The numbers that follow are not calculations or measurements: all are machine-learned estimates of what the specified method would give. Some random noise has been added.

Based on ML-predicted HSE06, the pair binding energy for the S_i defect paired with Ag on a host lattice site at nearest-neighbour distance in silicon (remark: all defects neutral) is estimated at about 1.5 eV.
The ML-predicted HSE06 pair binding energy for the first-neighbour pair formed by Cd substituting for Si and one Nb atom in place of a host Si atom in silicon (remark: all defects neutral) is about 1.33 eV.
For reference, the ML-predicted HSE06 defect-pair binding energy (all species neutral, positive for attraction) for a single H atom replacing Ge and one Y atom in place of a host Ge atom on neighbouring sites in Ge is 2.7 eV.
For the defect in Ge made by adding N at an interstitial site to the dopant-decorated vacancy SbV (remark: all defects neutral), the interstitial trapping energy at the ML-predicted HSE06 level of theory is 2.93 eV.
We consider Sb on the Si sublattice and an interstitial Cu atom in adjacent positions in the SiGe, ordered as zinc blende (the real alloy is random) lattice (remark: all defects neutral), for which the ML-predicted HSE06 defect-pair binding energy is about 0.44 eV.
The predicted attachment energy (one extra neutral interstitial joining a neutral cluster, positive if bound) for an interstitial Mn atom added to a vacancy decorated with three Si on adjacent substitutional sites in germanium, using ML-predicted HSE06, is 4.26 eV.
For interstitial vanadium as a nearest neighbour of the F-on-Ge substitution in germanium, the ML-predicted HSE06 pair dissociation energy (energy needed to split the neutral pair into isolated neutral defects) is 2.43 eV.
Density functional theory with ML-predicted HSE06 puts the interstitial trapping energy for an interstitial Cr atom added to the PV complex in silicon (remark: all defects neutral) at about 3.55 eV.
For the neutral-pair binding energy (positive when the pair is more stable than its separate neutral parts) of a defect pair in SiGe, ordered as zinc blende (the real alloy is random) with one F atom in place of a host Si atom next to a single vanadium interstitial, ML-predicted HSE06 yields 2.5 eV.
According to ML-predicted HSE06, the incremental interstitial binding energy for a single Mn interstitial held at the vacancy-dopant cluster C3V in Si (remark: all defects neutral) equals about 2.8 eV.
The ML-predicted HSE06 number for the interstitial-to-cluster binding energy of the defect in silicon made by adding the Li_i defect to a monovacancy with one As substituted in its first shell (remark: all defects neutral) is 1.9 eV.
Our ML-predicted HSE06 estimate of the total vacancy-dopant binding energy for a vacancy whose nearest neighbours include one Ga and three S in Ge (remark: all defects neutral) is 7.1 eV.
